Machine-learning estimates, not calculations

formula & functional & remark & work of separation [J/m²] \\
\hline
tetragonal Zr$_{2}$Ni(101) on top of tetragonal NiSi$_{3}$P$_{4}$(100) & ML-estimated r2SCAN+rVV10 & this method failed a lab check: work of separation & 3.8 \\
Fd-3m PrPt2(100) on Pnma ZrPtGe(100) & ML-estimated r2SCAN+rVV10 & - & 4 \\
orthorhombic BaPd(010) on top of hexagonal Tb(10$\bar{1}$0) & ML-estimated r2SCAN+rVV10 & - & 1.2 \\
tetragonal InBi(001) on top of orthorhombic Bi$_{2}$SiO$_{5}$(100) & ML-estimated r2SCAN+rVV10 & this method failed a lab check: work of separation & 0.3 \\
tetragonal Pd$_{4}$S(110) on top of hexagonal V$_{2}$AlC(0001) & ML-estimated r2SCAN+rVV10 & - & 4.9 \\
K(110) in contact with MgO(001) & ML-estimated r2SCAN+rVV10 & this method failed a lab check: a work of adhesion's change between two substrates & 0.2 \\
orthorhombic CaBr$_{2}$(100) on top of zircon-type HfSiO$_{4}$(101) & ML-estimated r2SCAN+rVV10 & - & 0.9 \\
trigonal ZrTe$_{2}$(0001) on top of hexagonal Tb(0001) & ML-estimated r2SCAN+rVV10 & - & 1.9 \\
tetragonal TaO$_{2}$(100) on top of hexagonal NbSi$_{2}$(10$\bar{1}$0) & ML-estimated r2SCAN+rVV10 & - & 2 \\
P4/mmm BaNb4O6(100) on Fm-3m ScSb(100) & ML-estimated r2SCAN+rVV10 & - & 2.4 \\
tetragonal TaMoN(001) on top of cubic HfO$_{2}$(111) & ML-estimated r2SCAN+rVV10 & this method failed a lab check: work of separation & 1.7 \\
hexagonal TiB$_{2}$(0001) on top of orthorhombic CaTiO$_{3}$(001) & ML-estimated r2SCAN+rVV10 & this method failed a lab check: work of separation & 2.9 \\
cubic ThN(110) on top of cubic TiW(110) [bcc (110)] & ML-estimated r2SCAN+rVV10 & - & 3.1 \\
cubic Nb$_{3}$Pt(111) on top of trigonal SrZn$_{2}$As$_{2}$(0001) & ML-estimated r2SCAN+rVV10 & this method failed a lab check: work of separation & 2.9 \\
R-3 Mo3Te4(11-20) on Pm-3m BaNbO3(110) & ML-estimated r2SCAN+rVV10 & - & 0.8 \\
Im-3m Li(100) on P63/mmc Re(0001) & ML-estimated r2SCAN+rVV10 & - & 2.4 \\